Estimated by a model fitted to DFT

| formula | method | remark | W_sep [J/m^2] |
|---|---|---|---|
| cubic YPd3(100)/tetragonal AlInAs2(001) [zincblende (100)] interface | surrogate r2SCAN+rVV10 | this method failed a lab check: work of separation | 2.04 |